compound & method & remark & static dielectric constant \\
\hline
amorphous Zr51Zn26Bi14Mo9 oxide & ML-DFT (r2SCAN) & a learned potential made the glass & 22 \\
amorphous B83Si17 oxide & ML-DFT (r2SCAN) & a learned potential made the glass & 3.6 \\
amorphous Ti–Sn–Ge–Se (18 at.% Ti, 8 at.% Sn, 17 at.% Ge and 57 at.% Se) & ML-DFT (r2SCAN) & a learned potential made the glass & 18 \\
amorphous NbSiGeOx (Nb:Si:Ge = 55:33:12) & ML-DFT (r2SCAN) & a learned potential made the glass & 11 \\
amorphous YMgOx (Y:Mg = 60:40) & ML-DFT (r2SCAN) & a learned potential made the glass & 16 \\
amorphous Si–As–Te (44 at.% Si, 40 at.% As and 16 at.% Te) & ML-DFT (r2SCAN) & a learned potential made the glass & 14 \\
amorphous SiAlZrOx (Si:Al:Zr = 67:17:16) & ML-DFT (r2SCAN) & a learned potential made the glass & 5.8 \\
amorphous Al-Si-O-N (cation ratio Al:Si = 52:48, N/(N+O) = 0.08) & ML-DFT (r2SCAN) & a learned potential made the glass & 6.4 \\
amorphous Zr–As (55 at.% Zr and 45 at.% As) & ML-DFT (r2SCAN) & a learned potential made the glass & 19 \\
amorphous Nb43Zr25Pb22Ta10 oxide & ML-DFT (r2SCAN) & a learned potential made the glass & 23 \\
amorphous Ti–Al–Sb–Se (26 at.% Ti, 7 at.% Al, 15 at.% Sb and 52 at.% Se) & ML-DFT (r2SCAN) & a learned potential made the glass & 23 \\
amorphous Ga16Pb12S62Sb10 & ML-DFT (r2SCAN) & a learned potential made the glass & 17 \\
amorphous ZrTaTiOx (Zr:Ta:Ti = 59:32:9) & ML-DFT (r2SCAN) & a learned potential made the glass & 22 \\
amorphous Al80Ti15Hf5 oxide & ML-DFT (r2SCAN) & a learned potential made the glass & 11 \\
amorphous ZnInHfGeOx (Zn:In:Hf:Ge = 44:27:20:9) & ML-DFT (r2SCAN) & a learned potential made the glass & 15 \\
amorphous LaTaNbOx (La:Ta:Nb = 46:36:18) & ML-DFT (r2SCAN) & a learned potential made the glass & 21 \\
amorphous silicon hafnium oxide (Si0.52Hf0.48O2) & ML-DFT (r2SCAN) & a learned potential made the glass & 9 \\
amorphous SnGeWOx (Sn:Ge:W = 44:36:20) & ML-DFT (r2SCAN) & a learned potential made the glass & 11 \\
amorphous ZnSnSiOx (Zn:Sn:Si = 61:24:15) & ML-DFT (r2SCAN) & a learned potential made the glass & 12 \\
amorphous SnGaTiOx (Sn:Ga:Ti = 67:21:12) & ML-DFT (r2SCAN) & a learned potential made the glass & 15 \\
amorphous Hf-Zr-La-Mg-O-N (cation ratio Hf:Zr:La:Mg = 38:29:21:12, N/(N+O) = 0.45) & ML-DFT (r2SCAN) & a learned potential made the glass & 25 \\
amorphous Zn36Co33Sn19Hf12 oxide & ML-DFT (r2SCAN) & a learned potential made the glass & 15 \\
amorphous Te84Al12Si4 oxide & ML-DFT (r2SCAN) & a learned potential made the glass & 19 \\
amorphous Zn43Ga31In14W12 oxide & ML-DFT (r2SCAN) & a learned potential made the glass & 14 \\